ML estimates for known or invented materials

compound	symmetry	system	functional	remark	E(0/-) - E_VBM [eV]
CdTe	P63mc	Ti on Cd's site	ML-r2SCAN+rVV10 with HSE06 band edges	further charges may be stable	1.97
IrF3 (iridium fluoride)	R-3c	S(F)	ML-HSE06 hybrid DFT	further charges may be stable	2.53
Cu3NbTe4 (copper niobium telluride)	P-43m	Nb(i)	ML-r2SCAN+rVV10 with HSE06 band edges	further charges may be stable	1.32
ordered AgGaTe0.5Se1.5	C2	Al(Te)	ML-r2SCAN+rVV10 with HSE06 band edges	further charges may be stable	0.75
CuBO2	I-42d	N(O)	ML-r2SCAN with HSE06 band edges	further charges may be stable	1.77
C12H7N2O7Pr	Cc	F(O)	ML-HSE06 hybrid DFT	further charges may be stable; 4f levels left out	3.48
TaCu3Se3S	R3m	Br(S)	ML-r2SCAN with HSE06 band edges	further charges may be stable	2.25
FeSi4As4	P1	Mn(As)	ML-r2SCAN with HSE06 band edges	further charges may be stable	1.04